Estimates for ideal, clean interfaces

{"compound": "ScPt(110)/body-centered cubic W(110) junction", "method": "ML-estimated r²SCAN+rVV10", "interface separation energy [J/m2]": 4.5}
{"compound": "Hf₅Te₄(110)/TiN(100) junction", "method": "ML-estimated r²SCAN+rVV10", "interface separation energy [J/m2]": 1.1}
{"compound": "TaNi₂(001)/WN(101̄2) junction", "method": "ML-estimated r²SCAN+rVV10", "interface separation energy [J/m2]": 4.8}
{"compound": "Ta₂N(0001)/ZrB₁₂(111) junction", "method": "ML-estimated r²SCAN+rVV10", "interface separation energy [J/m2]": 8.8}
{"compound": "Ir(110)/K₃P(101̄0) junction", "method": "ML-estimated r²SCAN+rVV10", "remark": "this method failed a lab check: work of separation", "interface separation energy [J/m2]": 1.8}
{"compound": "Cmcm Pd3Te2(110) on Pmmn Cu3Al(001)", "method": "ML-estimated r²SCAN+rVV10", "interface separation energy [J/m2]": 2.4}
{"compound": "LaCu₂(101̄1)/BaAl₂O₄(0001) junction", "method": "ML-estimated r²SCAN+rVV10", "remark": "this method failed a lab check: work of separation", "interface separation energy [J/m2]": 1.6}
{"compound": "Cu(001) on WSi2(101) (molybdenum disilicide structure)", "method": "ML-estimated r²SCAN+rVV10", "remark": "this method has passed no lab check, and failed one on pairs that react", "work of interfacial separation per unit area [J/m2]": 3.2}
{"compound": "FePt(101)/NbGa₃(001) junction", "method": "ML-estimated r²SCAN+rVV10", "interface separation energy [J/m2]": 3.7}
{"compound": "Tc(101̄1)/CoPt(100) junction", "method": "ML-estimated r²SCAN+rVV10", "interface separation energy [J/m2]": 5.2}
{"compound": "CuAl₂(101)/GeSe(100) junction", "method": "ML-estimated r²SCAN+rVV10", "remark": "this method failed a lab check: work of separation", "interface separation energy [J/m2]": 0.7}
{"compound": "KErS₂(101̄1)/MgF₂(100) junction", "method": "ML-estimated r²SCAN+rVV10", "interface separation energy [J/m2]": 0.5}
{"compound": "NbAs(001)/In(110) junction", "method": "ML-estimated r²SCAN+rVV10", "interface separation energy [J/m2]": 3.4}
{"compound": "V₂AlC(0001)/RbCl(100) junction", "method": "ML-estimated r²SCAN+rVV10", "remark": "this method failed a lab check: work of separation", "interface separation energy [J/m2]": 0.5}
{"compound": "AlTi₄N₃(0001)/HfB₁₂(110) junction", "method": "ML-estimated r²SCAN+rVV10", "interface separation energy [J/m2]": 5.5}
{"compound": "P63/mmc K3P(10-10) on R-3m CuRhO2(10-14)", "method": "ML-estimated r²SCAN+rVV10", "interface separation energy [J/m2]": 1.7}